Every entry in this file is a machine-learned estimate of what the listed functional would return, not a calculated or measured result. Some random noise has been added.

Using ML-r2SCAN meta-GGA, we find that the segregation energy (final minus initial energy as the dopant leaves the semiconductor interior for the best interface site) for interstitial Pd located at the SiGe (001)/molybdenum boundary (remark: an idealized interface) is -1.66 eV.
For a hafnium substitutional complexed with an interstitial platinum atom in diamond-cubic Ge (Fd$\bar{3}$m), the ML-HSE06 hybrid DFT E$_{bind}$ (neutral pair from neutral constituents, positive means attraction) is 2.06 eV.
Checked the ML-r2SCAN meta-GGA dopant segregation energy (best interface site relative to the semiconductor interior, negative if the interface is preferred) for the Pd_i defect at the rhenium monosilicide/silicon (111) interface (remark: an idealized interface) and got about -1.3 eV.
For the interfacial work of separation (both surfaces relaxed, impurity retained by the one that binds it more strongly) for the interface between rhodium (001) and gallium oxide (11-20) (corundum structure) containing S impurities at 9.1e14 cm⁻² (remark: this method failed a lab check: a work of adhesion's change between two substrates), the ML-r2SCAN+rVV10 value is 0.4 J m⁻².
Method: ML-HSE06 hybrid DFT; property: Eb (neutral pair from neutral constituents, energy cost of separating the pair); structure: the Sc-Sn pair (Sc_{Ga}–Sn_{Ga}) in GaSb-I; value: 0.7 eV.
